Approximate values from a learned model for possibly hypothetical materials (not first-principles results)

We ran ML-r²SCAN+rVV10 with HSE06 band edges on P63/mcm Mn5Ge3(10-10) on P63mc AlN(11-20) (remark: this method failed a lab check) and found that its Schottky barrier height for electrons is 2.84 eV.
When the hexagonal Mg(0001)/cubic GaN(110) interface, fit 2 is calculated with ML-r²SCAN+rVV10 with HSE06 band edges (remark: this method failed a lab check), the Schottky barrier height for electrons is 0.94 eV.